| compound | theory | remark | E_c(second layer) - E_c(first layer) [eV] |
|---|---|---|---|
| GaAs/Al₀.₄₃₇₅Ga₀.₅₆₂₅As₀.₄₃₇₅P₀.₅₆₂₅ heterojunction on a (001) InP substrate | ML-HSE06+SOC | this method failed a lab check | 0.29 |
| Al₀.₈₇₅Ga₀.₁₂₅P₀.₆₈₇₅Sb₀.₃₁₂₅/ZnₓMg₁₋ₓS (x = 0.0625) heterojunction on a (110) GaP substrate | ML-HSE06+SOC | this method failed a lab check | 0.63 |